Estimates for ideal, clean interfaces

With surrogate r2SCAN+rVV10, we obtain for orthorhombic LaRh(010) with a CrB-type TaB(010) overlayer an interfacial work of separation of 3.13 J/m².

Calculations on cubic Xe(110) with an orthorhombic Nb5B6(010) overlayer with surrogate r2SCAN+rVV10 (remark: this method failed a lab check: work of separation) yield an interfacial work of separation of 0.36 J/m².

With surrogate r2SCAN+rVV10, we obtain for orthorhombic Ta5B6(010) with a cubic AuZn(110) overlayer an interfacial work of separation of 3.07 J/m².

With surrogate r2SCAN+rVV10, we obtain for P6/mmm MgB2(10-10) on Fm-3m Rh(100) an interfacial work of separation of 4.91 J/m².

Calculations on tetragonal Ni3P(100) with a CrB-type NiB(010) overlayer with surrogate r2SCAN+rVV10 yield an interfacial work of separation of 3.26 J/m².

Calculations on Pnma GeSe(001) on P42/mnm ZnF2(101) with surrogate r2SCAN+rVV10 yield an interfacial work of separation of 0.28 J/m².

Calculations on t-ZrO2(001) with a fcc Cu(100) overlayer with surrogate r2SCAN+rVV10 (remark: this method failed a lab check: work of separation) yield an interfacial work of separation of 1.14 J/m².

Calculations on Pmmn Cu3Ge(100) on P-1 Ca2V2O7(001) with surrogate r2SCAN+rVV10 (remark: this method failed a lab check: work of separation) yield an interfacial work of separation of 0.62 J/m².

Calculations on orthorhombic Cu2ZnSiS4(010) with a cubic Nb3Ge(111) overlayer with surrogate r2SCAN+rVV10 (remark: this method failed a lab check: work of separation) yield an interfacial work of separation of 2.04 J/m².

Calculations on cubic LaSb(100) with a cubic NbO(100) overlayer with surrogate r2SCAN+rVV10 yield an interfacial work of separation of 1.62 J/m².

With surrogate r2SCAN+rVV10, we obtain for orthorhombic PtGe2(110) with a tetragonal Zr2Si(001) overlayer an interfacial work of separation of 3.2 J/m².

With surrogate r2SCAN+rVV10, we obtain for tetragonal AgIn5Se8(001) with a hexagonal CuScO2(11-22) overlayer an interfacial work of separation of 1.1 J/m².